Note: every value here is a machine-learned estimate of the named method's result; none was calculated or measured. Some random noise has been added.

System: the Ti_i defect at the interface of TaRh3 (relaxed from COD 1537859) on Ge(110) (remark: an idealized interface); functional: ML-predicted r2SCAN; segregation energy per dopant atom: -2.9 eV.
For reference, the ML-predicted HSE06 interstitial detachment energy (cost of moving the added interstitial far from the cluster, all species neutral) for an extra Pd atom between lattice sites bound to the Sb3V cluster in diamond cubic Si (Fd-3m) is about 2.0 eV.
The ML-predicted r²SCAN+rVV10 value of the impurity-modified work of separation for K(110) bonded to Si-ended La2SiO5(010) with 8.1 atoms/nm² of Cl in between (remark: this method failed a lab check: a work of adhesion's change between two substrates) is 0.7 J m-2.
System: one O atom in an interstitial position bound to a vacancy decorated with four Be on adjacent substitutional sites in diamond cubic Si (Fd-3m); functional: ML-predicted HSE06; interstitial trapping energy (energy before capture minus energy after, neutral charge states throughout): 2.4 eV.
The value we adopt for the ML-predicted HSE06 binding energy E_b for neutral pair from neutral constituents (isolated defects minus complex) of Hf on Ge's site next to interstitial vanadium in zinc-blende SiGe (F-43m, an ordered alloy) is 1.1 eV.
